Surrogate-model predictions

Within ML-r2SCAN+rVV10, TaB(010) (Cmcm)/Ni3C(10-14) (R-3c) is found to have an ideal work of separation of 5.74 J/m2.